Learned estimates of DFT results for real and hypothetical materials.

Li4MnSeO6 in C2 by ML-r²SCAN+U → hole mass 7.6 m_e
SrAu2S4 in I41/a by ML-DFT (r2SCAN) → hole mass 2.51 m_e
Rb2Ca2MnVCl12 in Pnma by ML-r²SCAN+U → hole mass 11.5 m_e
potassium pentafluoromanganate(III) in C2/c, No. 15 by ML-r²SCAN+U → hole mass 15.7 m_e
potassium rubidium sodium bromide KRbNaBr3 in P2_1/m, No. 11 by ML-r²SCAN+rVV10 → hole mass 5.4 m_e
NiSn(BO3)2 in R-3 by ML-r²SCAN+rVV10, without spin-orbit coupling, averaged at 300 K, over all directions → mean hole mass 3.23 mₑ
Y2Be2SiO7 in P-421m by ML-DFT (r2SCAN) → hole mass 5.1 m_e
strontium calcium cobalt oxide SrCaCoO4 in P2_1/m, No. 11 by ML-r²SCAN+U → hole mass 16.6 m_e
strontium yttrium scandium oxide SrYScO4 in Pnma, No. 62 by ML-DFT (r2SCAN) → hole mass 2.42 m_e
ordered K0.5Li0.5YMo2O8 in C2/c, No. 15 by ML-DFT (r2SCAN) → hole mass 5.1 m_e
barium zirconium tin oxide Ba3ZrSn2O9 in P2_1, No. 4 by ML-DFT (r2SCAN) → hole mass 2.91 m_e
Sr12H6N4O2S in P-1, No. 2 by ML-r²SCAN+rVV10 → hole mass 10.3 m_e